GaMo3S8V (R3m) / ML-DFT-r2SCAN / formation energy: -0.98 eV per atom
Bi8Ga9Na3 (R-3c) / ML-r2SCAN+rVV10 / formation energy: -0.09 eV per atom
Zr6NiGe2 (P-62m) / ML-DFT-r2SCAN / formation energy: -0.60 eV per atom
Ca2GaGe3 (Cm) / ML-DFT-r2SCAN / formation energy: -0.49 eV per atom